Predictions of a model fitted to DFT for real and hypothetical materials:

With ML-r2SCAN, we obtain for Pd₃Po in Pm-3m a modulus of rigidity (G) of 19.2 GPa.

With ML-r2SCAN+rVV10 with HSE06 band edges, we obtain for Ni(001) on PbWO4(101) (scheelite structure) a ΦBn of 1.86 eV.